formula  method  remark  electron barrier [eV]
NiTe₂/ML MoSSe (Se side down)  ML-r²SCAN+rVV10 with HSE06 band edges  this method failed a lab check  1.0
monolayer α-In2Se3 (octahedral In down) on CoSi2(110)  ML-r²SCAN+rVV10 with HSE06 band edges  this method failed a lab check  -0.2
monolayer Bi2Se3 on TaC(100)  ML-r²SCAN+rVV10 with HSE06 band edges  this method failed a lab check  -0.9
monolayer TiS3 on ZrC(100)  ML-r²SCAN+rVV10 with HSE06 band edges  this method failed a lab check  0.2
monolayer InSe on Pb(100)  ML-r²SCAN+rVV10 with HSE06 band edges  this method failed a lab check  0.1
CoSi₂(110)/ML antimonene  ML-r²SCAN+rVV10 with HSE06 band edges  this method failed a lab check  0.8
Sb(011̄2)/ML PtS₂  ML-r²SCAN+rVV10 with HSE06 band edges  this method failed a lab check  0.6
Sb(011̄2)/ML ZrS₂  ML-r²SCAN+rVV10 with HSE06 band edges  this method failed a lab check  0.3
Cr(110)/ML phosphorene  ML-r²SCAN+rVV10 with HSE06 band edges  this method failed a lab check  0.6
Ta(100)/ML WS₂  ML-r²SCAN+rVV10 with HSE06 band edges  this method failed a lab check  0.7
monolayer MoTe2 on Ta(111)  ML-r²SCAN+rVV10 with HSE06 band edges  this method failed a lab check  0.6
Pt₃Sn(111)/ML GaTe  ML-r²SCAN+rVV10 with HSE06 band edges  this method failed a lab check  0.8
Rh(110)/ML MoSe₂  ML-r²SCAN+rVV10 with HSE06 band edges  this method failed a lab check  0.9
RuAl(110)/ML SnS  ML-r²SCAN+rVV10 with HSE06 band edges  this method failed a lab check  0.9
Ni(110)/ML BiOCl  ML-r²SCAN+rVV10 with HSE06 band edges  this method failed a lab check  -0.4
Rh(111)/ML WSSe (Se side down)  ML-r²SCAN+rVV10 with HSE06 band edges  this method failed a lab check  1.1
In(001)/ML PbI₂  ML-r²SCAN+rVV10 with HSE06 band edges  this method failed a lab check  -0.2
ZrTe₂/ML Bi₂Te₃  ML-r²SCAN+rVV10 with HSE06 band edges  this method failed a lab check  -0.1
Nb(100)/ML PtTe₂  ML-r²SCAN+rVV10 with HSE06 band edges  this method failed a lab check  1.3
graphite/ML BiOI  ML-r²SCAN+rVV10 with HSE06 band edges  this method failed a lab check  -0.1
monolayer GeS on Ir(110)  ML-r²SCAN+rVV10 with HSE06 band edges  this method failed a lab check  0.9
monolayer h-BN on Cu3Au(111)  ML-r²SCAN+rVV10 with HSE06 band edges  this method failed a lab check  3.3
monolayer HfS2 on ZrSiSe  ML-r²SCAN+rVV10 with HSE06 band edges  this method failed a lab check  0.3
Ru(101̄1)/ML antimonene  ML-r²SCAN+rVV10 with HSE06 band edges  this method failed a lab check  1.0
Y(0001)/ML PtTe₂  ML-r²SCAN+rVV10 with HSE06 band edges  this method failed a lab check  1.0
TiS₂/ML MoSSe (Se side down)  ML-r²SCAN+rVV10 with HSE06 band edges  this method failed a lab check  1.8
Ir(100)/ML WSSe (S side down)  ML-r²SCAN+rVV10 with HSE06 band edges  this method failed a lab check  0.8
ZrTe₂/ML α-In₂Se₃ (octahedral In down)  ML-r²SCAN+rVV10 with HSE06 band edges  this method failed a lab check  -0.1
Ru(0001)/ML GaSe  ML-r²SCAN+rVV10 with HSE06 band edges  this method failed a lab check  0.9
monolayer PtTe2 on NbS2  ML-r²SCAN+rVV10 with HSE06 band edges  this method failed a lab check  1.0
HfSiS/ML MoSSe (Se side down)  ML-r²SCAN+rVV10 with HSE06 band edges  this method failed a lab check  1.2
Mg(0001)/ML ZrS₂  ML-r²SCAN+rVV10 with HSE06 band edges  this method failed a lab check  0.3